Estimated by a model fitted to DFT

Compound	Functional	Remark	Result
P-3m1 Zr5Te6(10-11) on Pna21 ZnCl2(010)	estimated r²SCAN+rVV10	this method failed a lab check: work of separation	separation work 0.66 J/m^2
Pm-3m PrMg(100) on Fm-3m La(100)	estimated r²SCAN+rVV10	-	separation work 1.56 J/m^2
orthorhombic BaSiO3(001) with a rock-salt GdSb(100) overlayer	estimated r²SCAN+rVV10	this method failed a lab check: work of separation	separation work 1.02 J/m^2
V(110)/BN(110) (zinc blende structure)	estimated r²SCAN+rVV10	this method failed its lab check	ideal work of separation (W_sep) 3.52 J/m^2
I-42d ZnCN2(100) on Pnma AlO2H(100)	estimated r²SCAN+rVV10	-	separation work 0.54 J/m^2
rhombohedral RbTbSe2(10-14) with a fcc Al(111) overlayer	estimated r²SCAN+rVV10	this method failed a lab check: work of separation	separation work 0.53 J/m^2
rock-salt TbN(100) with a rhombohedral RbHoS2(0001) overlayer	estimated r²SCAN+rVV10	-	separation work 0.37 J/m^2
rhombohedral KNdTe2(10-11) with a tetragonal GeO2(100) overlayer	estimated r²SCAN+rVV10	-	separation work 0.59 J/m^2